MnZn4S5 (I-4, #82), lithium replacing zinc (Li_Zn)
functional: ML-r2SCAN+rVV10 with HSE06 band edges
remark: further charges may be stable
acceptor level (0/1−) above Ev: 0.37 eV

Ba2SrAs4 (Fdd2, #43), tin replacing arsenic (Sn_As)
functional: ML-r2SCAN+rVV10 with HSE06 band edges
remark: further charges may be stable
acceptor level (0/1−) above Ev: 0.73 eV

LiB13C2 (Imma, #74), aluminum replacing carbon (Al_C)
functional: ML-r2SCAN with HSE06 band edges
remark: further charges may be stable
acceptor level (0/1−) above Ev: 2.17 eV

ZrSiO4 (I4_1/a, #88), oxygen vacancy (V_O)
functional: ML-DD-RSH-CAM
remark: further charges may be stable
acceptor level (0/1−) above Ev: 6.36 eV

SrClF (P4/nmm), S on F's site
functional: ML-r2SCAN with HSE06 band edges
remark: further charges may be stable
acceptor level (0/1−) above Ev: 3.18 eV

BP (P6_3mc, #186), boron antisite on the phosphorus site (B_P)
functional: ML-r2SCAN with HSE06 band edges
remark: further charges may be stable
acceptor level (0/1−) above Ev: 0.29 eV

KDyS2 (R-3m, #166), nitrogen replacing sulfur (N_S)
functional: ML-HSE06
remark: further charges may be stable; 4f levels left out
acceptor level (0/1−) above Ev: 0.84 eV

CuCaVO4 (Cmcm, #63), copper antisite on the calcium site (Cu_Ca)
functional: ML-DD-RSH-CAM
remark: further charges may be stable
acceptor level (0/1−) above Ev: 2.50 eV